Example 2.3. Si0.05Hg2Ge0.95O4 has an ML-estimated band gap of 3.01 eV.
If I recall correctly, Mg0.9Cd0.1As2Si has an ML-estimated forbidden gap of 1.95 eV.
The ML-estimated band gap energy shown by La5Sb2S9Cl3 is 2.06 eV.
The ML-estimated band gap of ZnY2O1.15Se2.85 is usually quoted as 2.5 electron volts.
So the ML-estimated forbidden gap of Li2In2SnSe6 is 2.34 eV.
The accepted ML-estimated band gap of Rb2Ge2S3 [#166] is 2.24 eV.
Quick answer: Cs2SeI2Cl4 has a room-temperature ML-estimated energy gap of 1.59 eV.
Datasheet — SbTeBr
ML-estimated energy gap ........ 1.5 eV
ML-estimated bandgap (RbSb2S4): 1.7 eV
Dy4Ti0.92Mn0.08Se4O4 exhibits an ML-estimated forbidden gap of 0.08 eV.
In Be0.9Zn0.1Cu2SnTe4 the ML-estimated band gap energy is 0.9 eV at room temperature.
What's the ML-estimated band gap of Zn3Cr2Se6? It's 1.43 eV.